Properties predicted by machine learning (not first-principles results)

Task: estimate the ML-r2SCAN meta-GGA result for Sc₄TaNbSiGe (space group Cm).
Answer: cohesive energy including spin-orbit coupling 5.25 eV per atom

Task: estimate the ML-r2SCAN meta-GGA result for Ca₂CoPt₃Sb₄ (space group P-4m2).
Answer: cohesive energy including spin-orbit coupling 4.07 eV per atom

Q: What does ML-r2SCAN meta-GGA give for Sr₂Ba₃AuAl₄ (space group P-4m2)?
A: The cohesive energy including spin-orbit coupling is 3.02 eV per atom.

Q: What does ML-r2SCAN meta-GGA give for Fe₂Zr₅Pt₂ (space group Pm)?
A: The cohesive energy including spin-orbit coupling is 5.79 eV per atom.